# Output of a DFT surrogate (not calculations)

Within ML-r²SCAN, Co on diamond(001) is found to have an interface energy of 4.39 J/m².
ZrBi on 4H-SiC(000-1) was studied in ML-r²SCAN, where its interface energy equals 1.56 J/m².
CaSi2 on In2AsP(110) was studied in ML-r²SCAN, where its interface energy equals -0.38 J/m².
Within ML-r²SCAN, VNi3 in contact with InP(100) is found to have an interface energy of 0.34 J/m².
Nb3Sn in contact with Si(110) was studied in ML-r²SCAN, where its interface energy equals 0.23 J/m².
PdZn in contact with H-terminated diamond(111) was studied in ML-r²SCAN, where its interface energy equals 0.18 J/m².
Zr6FeAl2 in contact with c-BN(110) was studied in ML-r²SCAN, where its interface energy equals 2.78 J/m².
Within ML-r²SCAN, NbGe2 in contact with AlSb(110) is found to have an interface energy of 1.16 J/m².
PtPb4 in contact with InAs(100) was studied in ML-r²SCAN, where its interface energy equals 0.57 J/m².
Ti5Si3 on GaN(000-1) was studied in ML-r²SCAN, where its interface energy equals 0.45 J/m².
Within ML-r²SCAN, YRh on AlGaN2(000-1) is found to have an interface energy of 0.99 J/m².
Within ML-r²SCAN, ScRh on InGaAs2(001) is found to have an interface energy of 0.39 J/m².